## junction between In0.1875Al0.125Ga0.6875As and In0.625Ga0.375P, strained to InP (001)
ML-HSE06 + SOC results
remark: this method failed a lab check
hole barrier from the first layer into the second: 0.33 eV

## junction between InAs and MgS0.9375Te0.0625, strained to GaAs (110)
ML-HSE06 + SOC results
remark: this method failed a lab check
hole barrier from the first layer into the second: 2.12 eV

## junction between SrSn0.5Ti0.5O3 and SrHf0.25Sn0.75O3, strained to Ba0.5Sr0.5TiO3 (001)
an ML model of a dielectric-dependent hybrid + SOC results
remark: this method failed a lab check
hole barrier from the first layer into the second: 0.36 eV

## melt-quenched amorphous Si0.74Pb0.15Zr0.11O1.85
ML-r²SCAN results
remark: a learned potential made the glass
static dielectric constant: 6.60

## amorphous Al17Te64Se19
an ML model of a learned potential results
density: 5.07 g/cm³

## monoclinic CrNb15Te8O56 (No. 9)
ML-HSE06 results
estimated band gap: 3.19 eV

## tetragonal GaB4As5 (No. 82)
ML-r²SCAN results
bulk modulus: 121 GPa

## trigonal BaMg2Bi2 (No. 164), Sn_Bi center
ML-r2SCAN+rVV10 with HSE06 band edges results
remark: further charges may be stable
transition level above valence band (0/-1): 0.08 eV